Estimates, from a fitted model

For each compound: ML-estimated enthalpy of formation [eV/atom]; ML-estimated volume per atom [Å³]
Br₂H₄O₂Sr = -1.55, 15.21
BaC₂F₆O₆Se₂ = -1.82, 14.93
AsLi₃Se₄ = -0.81, 22.9
O4Sb3 = -1.46, 16.98
CuH12SO10 = -1.10, 8.64
O2Ni = -0.77, 9.76
CeSi₃ = -0.54, 18.33
SmHf5In3 = -0.38, 22.9
Cl₂Sb = -0.79, 28.8
Al2Ni = -0.47, 14.57
LiN = -0.33, 9.28
Bi2O = -0.56, 23.1
K₂MnSnTe₄ [Fddd] = -0.72, 34.7
HfSe = -1.28, 19.07
F₆H₄K₃NdO₂ = -2.60, 13.37
Al₂Cl₁₆I₂Sn = -1.04, 29.7
As₂Mg₃O₈ [P2₁/c] = -2.38, 12.29
BaH₉Mn = -0.18, 9.97
GaN₂Na₃ = -0.33, 14.41
PrSi₃ = -0.50, 18.87
C₃Y = -0.13, 13.07
HO₄Re = -1.43, 13.43
AgCsS = -0.83, 31.8
EuF₈LiSb = -3.14, 13.72